Estimates from a network trained on simulations for real and hypothetical materials (not calculations):

Within ML-DFT (r2SCAN), a Zr5CN4(10-110) slab (#166) is found to have a meta-GGA (r2SCAN) adsorption energy for *Cl of -2.36 eV.

a Co16S13(0001) slab (#164) was studied in an ML model of the study of adsorption in HSE06+D4 (starting from r²SCAN's structures), where its adsorption energy ΔE_O calculated with HSE06+D4 equals 1.35 eV.

Within an ML model of the study of adsorption in HSE06+D4 (starting from r²SCAN's structures), a Tb2Sm4Ge3S3(100) slab (#113) is found to have an adsorption energy ΔE_S calculated with HSE06+D4 of -2.03 eV.

an AgSiTe(001) slab (#129) was studied in an ML model of the study of adsorption in HSE06+D4 (starting from r²SCAN's structures), where its adsorption energy ΔE_Cl calculated with HSE06+D4 equals 0.25 eV.

Within ML-RPBE, a Mn11Sn8(100) slab (#62) is found to have a RPBE adsorption energy of H of -0.66 eV.

Within an ML model of the study of adsorption in HSE06 (starting from r²SCAN's structures), a SmRh2SiC(112) slab (#63) is found to have an E_ads of CO (HSE06) of -2.00 eV.

a NaTm2Ni2(110) slab (#127) was studied in ML-RPBE, where its RPBE adsorption energy of H equals -0.59 eV.

Within an ML model of the study of adsorption in HSE06+D4 (starting from r²SCAN's structures), a Na2ZnP2O7(001) slab (#14) is found to have an adsorption energy ΔE_H calculated with HSE06+D4 of 1.39 eV.